A fitted model's guesses for known or invented materials (not simulated directly):

CrSbO3 [R3m, no. 160]
functional: ML-r2SCAN
hole eff. mass (ab plane): 2.20 m_0